# Surrogate-model predictions for possibly hypothetical materials (not calculations)

Within ML-DFT (r2SCAN), Sr2ScRh3Ge4 (P-4m2, No. 115) is found to have an incompressibility of 94 GPa. Within ML-DFT (r2SCAN), a RuAl/4H-SiC(000-1) Schottky contact is found to have an interfacial energy of 1.99 J/m^2. CsLiSO3·2H2O (Cm, No. 8) was studied in ML-DFT (r2SCAN) (remark: without LO-TO splitting), where its highest optical phonon frequency at Γ equals 3411 1/cm. RaAgAuGeS4 (C2) was studied in ML-hybrid DFT (HSE06), where its E_form equals -0.84 eV atom⁻¹.